Surrogate-model predictions

crystal, theory, remark, work of separation [J/m²]
Ba2ZnAs2 (010) [Ibam] grown on cadmium uranate (010) [Cmmm], surrogate r2SCAN+rVV10, -, 0.8
germanium telluride (110) [Fm-3m] grown on Ba2PdF6 (100) [Cmce], surrogate r2SCAN+rVV10, -, 0.3
magnesium germanium arsenide (100) [I-42d] grown on germanium (100) [Fd-3m], surrogate r2SCAN+rVV10, -, 1.1
ruthenium dioxide (110) [P42/mnm] grown on barium sulfide (100) [Fm-3m], surrogate r2SCAN+rVV10, this method failed a lab check: work of separation, 1
gallium antimonide (110) [F-43m] grown on gallium phosphide (110) [F-43m], surrogate r2SCAN+rVV10, -, 0.8
barium tungstate (101) [I41/a] grown on tungsten diselenide (0001) [P63/mmc], surrogate r2SCAN+rVV10, -, 0.3
tin telluride (110) [Fm-3m] grown on hafnium oxide (110) [Pca21], surrogate r2SCAN+rVV10, -, 0.7
tungsten (110) [Im-3m] grown on trinickel phosphide (101) [I-4], surrogate r2SCAN+rVV10, -, 4.7
Y(0001) on SrSnO3(001) (orthorhombic perovskite structure), surrogate r2SCAN+rVV10, this method failed a lab check: a work of adhesion's change between two substrates, 4.4
nickel (111) [Fm-3m] grown on distrontium germanide (001) [Pnma], surrogate r2SCAN+rVV10, this method failed a lab check: work of separation, 2
Pnma LaInO3(100) on I41/a BaMoO4(001), surrogate r2SCAN+rVV10, -, 0.9
niobium nitride (10-12) [P-6m2] grown on zinc germanium arsenide (100) [I-42d], surrogate r2SCAN+rVV10, this method failed a lab check: work of separation, 3.2
CsAgO (110) [I4/m] grown on molybdenum ditelluride (0001) [P63/mmc], surrogate r2SCAN+rVV10, -, 0.3
KErTe2 (0001) [R-3m] grown on indium arsenide (111)A [F-43m], surrogate r2SCAN+rVV10, -, 0.3
Fm-3m LaMg3(110) on Fm-3m Pt(111), surrogate r2SCAN+rVV10, -, 4.2
chromium tetraboride (100) [Pnnm] grown on yttrium disilicide (10-10) [P6/mmm], surrogate r2SCAN+rVV10, -, 3.8
R-3m MoB2(10-11) on R-3m PtCoO2(01-12), surrogate r2SCAN+rVV10, -, 3.2
Nb3Te4 (10-10) [P63/m] grown on titanium (10-11) [P63/mmc], surrogate r2SCAN+rVV10, -, 2.5
sodium (110) [Im-3m] grown on hafnium (10-11) [P63/mmc], surrogate r2SCAN+rVV10, -, 1.2
calcium stannate (001) [Pnma] grown on lead titanate (100) [P4mm], surrogate r2SCAN+rVV10, -, 1.9
Zr5Te6 (11-20) [P-3m1] grown on lanthanum oxysulfide (0001) [P-3m1], surrogate r2SCAN+rVV10, this method failed a lab check: work of separation, 1.3
ScNiBi (110) [F-43m] grown on zinc tin antimonide (110) [I-42d], surrogate r2SCAN+rVV10, -, 1.9
P-4m2 InGaAs2(112) [zincblende (110)] on P63/mmc InGaO3(0001), surrogate r2SCAN+rVV10, -, 1.4
SrTl (111) [Pm-3m] grown on lanthanum oxide (0001) [P-3m1], surrogate r2SCAN+rVV10, this method failed a lab check: work of separation, 0.7